Neural-network predictions for real and hypothetical materials

amorphous Si14Se86 (at.%); ML-r²SCAN with HSE06's shift (remark: a learned potential made the glass; this method failed a lab check); predicted optical gap E_opt from Tauc extrapolation 1.63 eV
amorphous BaO–SiO2 (77 mol% BaO, 23 mol% SiO2); ML-r²SCAN with HSE06's shift (remark: a learned potential made the glass; this method failed a lab check); predicted optical gap E_opt from Tauc extrapolation 4.37 eV
amorphous Y2O3–HfO2–GeO2–Nb2O5 (47.4 mol% Y2O3, 25.6 mol% HfO2, 24.1 mol% GeO2, 3 mol% Nb2O5); ML-r²SCAN with HSE06's shift (remark: a learned potential made the glass; this method failed a lab check); predicted optical gap E_opt from Tauc extrapolation 4.95 eV
amorphous Ta34Hf33Sc21Al12 oxide; ML-r²SCAN with HSE06's shift (remark: a learned potential made the glass; this method failed a lab check); predicted optical gap E_opt from Tauc extrapolation 4.96 eV
amorphous In83Y17 oxynitride with 6% N; ML-r²SCAN with HSE06's shift (remark: a learned potential made the glass; this method failed a lab check); predicted optical gap E_opt from Tauc extrapolation 2.25 eV
amorphous ZrO2–Al2O3–ZnO (54.8 mol% ZrO2, 27.4 mol% Al2O3, 17.8 mol% ZnO); ML-r²SCAN with HSE06's shift (remark: a learned potential made the glass; this method failed a lab check); predicted optical gap E_opt from Tauc extrapolation 5.31 eV
amorphous ZrO2–Ta2O5–HfO2 (88.8 mol% ZrO2, 7 mol% Ta2O5, 4.3 mol% HfO2); ML-r²SCAN with HSE06's shift (remark: a learned potential made the glass; this method failed a lab check); predicted optical gap E_opt from Tauc extrapolation 4.94 eV
amorphous SiO2–Sc2O3–P2O5 (65.8 mol% SiO2, 27.5 mol% Sc2O3, 6.7 mol% P2O5); ML-r²SCAN with HSE06's shift (remark: a learned potential made the glass; this method failed a lab check); predicted optical gap E_opt from Tauc extrapolation 6.11 eV
amorphous Ga16Te59S25; ML-r²SCAN with HSE06's shift (remark: a learned potential made the glass; this method failed a lab check); predicted optical gap E_opt from Tauc extrapolation 0.63 eV
amorphous Al2O3–TiO2–ZrO2 (40.8 mol% Al2O3, 33.8 mol% TiO2, 25.4 mol% ZrO2); ML-r²SCAN with HSE06's shift (remark: a learned potential made the glass; this method failed a lab check); predicted optical gap E_opt from Tauc extrapolation 4.39 eV
amorphous Sb26As12Se62; ML-r²SCAN with HSE06's shift (remark: a learned potential made the glass; this method failed a lab check); predicted optical gap E_opt from Tauc extrapolation 1.38 eV
amorphous Ge45Te27S14O14 (at.%); ML-r²SCAN with HSE06's shift (remark: a learned potential made the glass; this method failed a lab check); predicted optical gap E_opt from Tauc extrapolation 0.83 eV
amorphous Zr94Pb6 oxide; ML-r²SCAN with HSE06's shift (remark: a learned potential made the glass; this method failed a lab check); predicted optical gap E_opt from Tauc extrapolation 4.71 eV
amorphous SiO2–PbO–In2O3–Ta2O5 (36.4 mol% SiO2, 33.8 mol% PbO, 16.2 mol% In2O3, 13.6 mol% Ta2O5); ML-r²SCAN with HSE06's shift (remark: a learned potential made the glass; this method failed a lab check); predicted optical gap E_opt from Tauc extrapolation 4.13 eV
amorphous Ta2O5–PbO–SiO2 (35.1 mol% Ta2O5, 54.1 mol% PbO, 10.8 mol% SiO2); ML-r²SCAN with HSE06's shift (remark: a learned potential made the glass; this method failed a lab check); predicted optical gap E_opt from Tauc extrapolation 4.15 eV
amorphous Ge19Te31Se50 (at.%); ML-r²SCAN with HSE06's shift (remark: a learned potential made the glass; this method failed a lab check); predicted optical gap E_opt from Tauc extrapolation 1.11 eV
amorphous TiO2–Al2O3 (74.2 mol% TiO2, 25.8 mol% Al2O3); ML-r²SCAN with HSE06's shift (remark: a learned potential made the glass; this method failed a lab check); predicted optical gap E_opt from Tauc extrapolation 4.14 eV
amorphous Si45Al41Mo14 oxide; ML-r²SCAN with HSE06's shift (remark: a learned potential made the glass; this method failed a lab check); predicted optical gap E_opt from Tauc extrapolation 4.34 eV
amorphous Hf66B34 oxide; ML-r²SCAN with HSE06's shift (remark: a learned potential made the glass; this method failed a lab check); predicted optical gap E_opt from Tauc extrapolation 5.73 eV
amorphous Ge45C4Se51; ML-r²SCAN with HSE06's shift (remark: a learned potential made the glass; this method failed a lab check); predicted optical gap E_opt from Tauc extrapolation 1.00 eV
amorphous Ge33Si6Se61 (at.%); ML-r²SCAN with HSE06's shift (remark: a learned potential made the glass; this method failed a lab check); predicted optical gap E_opt from Tauc extrapolation 1.42 eV
amorphous Zn14Te72Se14 (at.%); ML-r²SCAN with HSE06's shift (remark: a learned potential made the glass; this method failed a lab check); predicted optical gap E_opt from Tauc extrapolation 0.66 eV
amorphous P2O5–TiO2 (83.5 mol% P2O5, 16.5 mol% TiO2); ML-r²SCAN with HSE06's shift (remark: a learned potential made the glass; this method failed a lab check); predicted optical gap E_opt from Tauc extrapolation 4.48 eV
amorphous TiO2–Al2O3–B2O3 (72.6 mol% TiO2, 17.8 mol% Al2O3, 9.6 mol% B2O3); ML-r²SCAN with HSE06's shift (remark: a learned potential made the glass; this method failed a lab check); predicted optical gap E_opt from Tauc extrapolation 4.12 eV
amorphous SiO2–Al2O3–P2O5 (90.1 mol% SiO2, 6.6 mol% Al2O3, 3.3 mol% P2O5); ML-r²SCAN with HSE06's shift (remark: a learned potential made the glass; this method failed a lab check); predicted optical gap E_opt from Tauc extrapolation 7.43 eV
amorphous ScO1.04N0.31; ML-r²SCAN with HSE06's shift (remark: a learned potential made the glass; this method failed a lab check); predicted optical gap E_opt from Tauc extrapolation 3.74 eV
amorphous As17Sb47P8Te28 (at.%); ML-r²SCAN with HSE06's shift (remark: a learned potential made the glass; this method failed a lab check); predicted optical gap E_opt from Tauc extrapolation 0.34 eV
amorphous Si0.78Al0.22O0.55N0.89; ML-r²SCAN with HSE06's shift (remark: a learned potential made the glass; this method failed a lab check); predicted optical gap E_opt from Tauc extrapolation 5.01 eV
amorphous Ta2O5–ZrO2–La2O3 (30.3 mol% Ta2O5, 48.5 mol% ZrO2, 21.2 mol% La2O3); ML-r²SCAN with HSE06's shift (remark: a learned potential made the glass; this method failed a lab check); predicted optical gap E_opt from Tauc extrapolation 4.98 eV
amorphous P2O5–B2O3–BaO (31.7 mol% P2O5, 30.9 mol% B2O3, 37.4 mol% BaO); ML-r²SCAN with HSE06's shift (remark: a learned potential made the glass; this method failed a lab check); predicted optical gap E_opt from Tauc extrapolation 7.17 eV
SiNbZrON glass (18.6 at.% Si, 9.9 at.% Nb, 4.6 at.% Zr, 58.2 at.% O and 8.7 at.% N); ML-r²SCAN with HSE06's shift (remark: a learned potential made the glass; this method failed a lab check); predicted optical gap E_opt from Tauc extrapolation 3.95 eV
amorphous Hf60La40 oxynitride with 22% N; ML-r²SCAN with HSE06's shift (remark: a learned potential made the glass; this method failed a lab check); predicted optical gap E_opt from Tauc extrapolation 3.75 eV